Approximate values from a learned model for materials that may not exist (not simulated directly).

Within ML-r2SCAN meta-GGA, MnRu₂ (space group I4/mmm) is found to have a widest gap in the phonon density of states of 0 cm^-1.
Within ML-r2SCAN meta-GGA, CrMn4Ru (space group C2) is found to have a widest gap in the phonon density of states of 0 cm^-1.
Within ML-r2SCAN meta-GGA, Ca₃GaO₄ (space group Cmmm) is found to have a widest gap in the phonon density of states of 0 cm^-1.
Ca₃(BO₃)₂ (space group C2/c) was studied in ML-r2SCAN meta-GGA, where its widest gap in the phonon density of states equals 241 cm^-1.
La₃Ir₄Ga₄ (space group I4̄3m) was studied in ML-r2SCAN meta-GGA, where its widest gap in the phonon density of states equals 23 cm^-1.
LaAlMn2 (space group Pm) was studied in ML-r²SCAN+rVV10, where its widest gap in the phonon density of states equals 20 cm^-1.
La2Y2TeSeO4 (space group Immm) was studied in ML-r²SCAN+rVV10, where its widest gap in the phonon density of states equals 18 cm^-1.
Within ML-r²SCAN+rVV10, Ca₂Ba₃Se₅ (space group I4̄m2) is found to have a widest gap in the phonon density of states of 7 cm^-1.
Zn5Te3Se2 (space group P-1) was studied in ML-r²SCAN+rVV10, where its widest gap in the phonon density of states equals 2 cm^-1.
Within ML-r²SCAN+U, K2MnV2O7 (space group P-421m) is found to have a widest gap in the phonon density of states of 233 cm^-1.
K₄GeO₄ (space group P1̄) was studied in ML-r2SCAN meta-GGA, where its widest gap in the phonon density of states equals 216 cm^-1.
Within ML-r²SCAN+U, CaW₂O₄ (space group Pmmn) is found to have a widest gap in the phonon density of states of 29 cm^-1.
InSbTe (space group C2/m) was studied in ML-r²SCAN+rVV10, where its widest gap in the phonon density of states equals 20 cm^-1.
Er₂Hf₂V₂W₃O₂₁ (space group R3̄m) was studied in ML-r²SCAN+U, where its widest gap in the phonon density of states equals 231 cm^-1.
Within ML-r²SCAN+rVV10, AgPbSe₃ (space group Imm2) is found to have a widest gap in the phonon density of states of 29 cm^-1.
Within ML-r2SCAN meta-GGA, PrBi₂O₄Cl (space group P4/mmm) is found to have a widest gap in the phonon density of states of 0 cm^-1.
Bi₂TeAs (space group Pmm2) was studied in ML-r²SCAN+rVV10, where its widest gap in the phonon density of states equals 3 cm^-1.
Within ML-r2SCAN meta-GGA, CdMgS₂ (space group P4̄m2) is found to have a widest gap in the phonon density of states of 28 cm^-1.
CuFePO4 (space group Pnma) was studied in ML-r²SCAN+U, where its widest gap in the phonon density of states equals 285 cm^-1.
Within ML-r2SCAN meta-GGA, Zr₂Zn₃Cu₃O₁₀ (space group Cmme) is found to have a widest gap in the phonon density of states of 1 cm^-1.
LiZnAsO₄ (space group Pnma) was studied in ML-r²SCAN+U, where its widest gap in the phonon density of states equals 213 cm^-1.
La₂Ti₄O₁₁ (space group C2/c) was studied in ML-r2SCAN meta-GGA, where its widest gap in the phonon density of states equals 6 cm^-1.
Within ML-r2SCAN meta-GGA, ZnV₂O₆ (space group C2/c) is found to have a widest gap in the phonon density of states of 46 cm^-1.
Within ML-r²SCAN+U, La₂CuScO₆ (space group P2₁/c) is found to have a widest gap in the phonon density of states of 29 cm^-1.